Output of a DFT surrogate (not first-principles results).

[ML-r²SCAN] CaAgSb in P-62m, hexagonal: R at λ = 633 nm = 44.4 %
[ML-r²SCAN] Ca₂Au₃Ga₄Sn in P-4m2, tetragonal: energy of formation including the spin-orbit interaction = -0.55 eV/atom
[ML-r²SCAN] Sr₈Zr₃Sb₄O₂₄ in I4/mmm, tetragonal, at 300 kelvin: volumetric heat capacity at constant volume = 2.41 MJ/(m³ K)
[ML-r²SCAN] ZnGaFe4S8 in F-43m: interband contribution to ε2 at 2 eV = 7.5
[ML-r²SCAN+U shifted to the HSE06 gap] Ta₂IrO₆ in P4₂/mnm, tetragonal: no(589 nm) = 2.87
[ML-r²SCAN+rVV10] ScSeI in P-3m1: modulus of elasticity = 36.9 GPa
[ML-r²SCAN+U shifted to the HSE06 gap] La₂Ni₂O₇ in I-4, tetragonal: refractive index extrapolated to infinite wavelength = 3.02
[ML-r²SCAN] SrMg₅S₆ in C2/m, monoclinic, at 300 kelvin: lattice thermal diffusivity = 1.43 mm²/s
[ML-r²SCAN+rVV10] amorphous P₀.₈₁Hf₀.₁₃Sr₀.₀₆O₂.₃₄₅ (remark: a learned potential made the glass): mean bond length ⟨d⟩ = 1.756 Å
[ML-r²SCAN+rVV10] Mn₈H₉CoNO₆ in P-1, triclinic: stiffness matrix element C12 = 62 GPa
[ML-r²SCAN] HfPd₆Ga₅ in Cmmm, orthorhombic: interband contribution to ε2 at 0.5 eV = 63
[ML-r²SCAN] Ca₃Au₂O₆(001) surface in I4/mmm, tetragonal: predicted surface band gap = 1.21 eV
[ML-r²SCAN] Ba₃CaTe₂S₉ in P-3m1, trigonal: energy of formation including the spin-orbit interaction = -1.29 eV/atom
[ML-r²SCAN+U shifted to the HSE06 gap] SrTeF₆ in R-3, rhombohedral: no(589 nm) = 1.61
[ML-r²SCAN] Na3UNp2N6 in C2/m, at 300 K: percent of lattice heat conduction due to interband phonon tunneling = 4.2
[ML-r²SCAN+rVV10 shifted to the HSE06 gap] BiGaS₃ in Ama2, orthorhombic: refractive index along the c axis at 589 nm = 2.97
[ML-r²SCAN] Nb2RuZn in P4/mmm: average speed of sound = 2.92 km/s
[ML-r²SCAN with HSE06 band edges] Al27As26N in P1, interstitial N, in the growth that favours it most (remark: further charges may be stable): formation energy at the VBM for charge state -1 = 4.16 eV
[ML-r²SCAN] Y₆Hf₂TaIn₄Ru₉ in C2/m, monoclinic: total density of states (TDOS) at EF = 0.484 per eV per atom
[ML-r²SCAN] MnCr₄Ga₄Co₄Re₃ in F-43m, cubic: energy of formation including the spin-orbit interaction = -0.04 eV/atom
[ML-r²SCAN] Y₁₈Sc₃Cu₁₀Ni₅ in Cmmm, orthorhombic: (ρλ)_max (worst transport axis) = 34.9 ×10⁻¹⁶ Ω m²
[ML-r²SCAN] Zn₅In₂Fe₅Ag₂Sn₃Ir₃ in F-43m, cubic: energy of formation including the spin-orbit interaction = -0.01 eV/atom
[ML-r²SCAN+rVV10] amorphous Si₀.₈₂Al₀.₀₈Zr₀.₀₆B₀.₀₄OxNy (N/(N+O) = 0.39) (remark: a learned potential made the glass): mean coordination of the cations = 4.05
[ML-HSE06] C10H8MnN6O4P2 in P-1: optical anisotropy Δn = 0.295